{"formula": "CdZn2S3 (1 1 0) surface", "sg": "No. 36", "xc": "ML-r²SCAN+rVV10", "mean in-plane tensile surface stress [N/m]": 0.1}